{"formula": "Ga5InCoBa4", "sg": "P-6m2", "xc": "ML-r2SCAN", "elastic modulus c44 [GPa]": 20.5}
{"formula": "Ni7Sc4Cs4O16", "sg": "Cmmm", "xc": "ML-r2SCAN+U", "elastic modulus c44 [GPa]": 28.0}
{"formula": "Ga3Au5Ba2", "sg": "P-4m2", "xc": "ML-r2SCAN", "elastic modulus c44 [GPa]": 19.2}
{"formula": "V6BiSb", "sg": "Pm-3", "xc": "ML-r2SCAN", "elastic modulus c44 [GPa]": 68.7}
{"formula": "Sn4Rh2Ca3", "sg": "C2/m", "xc": "ML-r2SCAN", "elastic modulus c44 [GPa]": 31.2}
{"formula": "La3In2Sc3O12", "sg": "Ia-3d", "xc": "ML-r2SCAN", "elastic modulus c44 [GPa]": 59.8}
{"formula": "Ca2ZnMn3Al4", "sg": "R3m", "xc": "ML-r2SCAN", "elastic modulus c44 [GPa]": 40.5}
{"formula": "ScCa4In5", "sg": "P4/mmm", "xc": "ML-r2SCAN", "elastic modulus c44 [GPa]": 43.3}
{"formula": "Cr2Ga3Y", "sg": "Cmmm", "xc": "ML-r2SCAN", "elastic modulus c44 [GPa]": 65.0}
{"formula": "MoCu8InTa5Sr2", "sg": "P3m1", "xc": "ML-r2SCAN", "elastic modulus c44 [GPa]": 30.7}
{"formula": "Ca3Mg3Ag2", "sg": "P-62m", "xc": "ML-r2SCAN", "elastic modulus c44 [GPa]": 20.4}
{"formula": "B2TeSe", "sg": "P-6m2", "xc": "ML-r2SCAN+rVV10 and r2SCAN", "elastic modulus c44 [GPa]": 9.8}
{"formula": "Ti8CrB18", "sg": "P6/mmm", "xc": "ML-r2SCAN", "elastic modulus c44 [GPa]": 226.3}
{"formula": "Mo5VTa4", "sg": "P4/mmm", "xc": "ML-r2SCAN", "elastic modulus c44 [GPa]": 52.9}
{"formula": "Mg3BeTe4", "sg": "P-43m", "xc": "ML-r2SCAN+rVV10", "elastic modulus c44 [GPa]": 21.9}
{"formula": "NiGeF6", "sg": "R-3", "xc": "ML-r2SCAN", "elastic modulus c44 [GPa]": 61.5}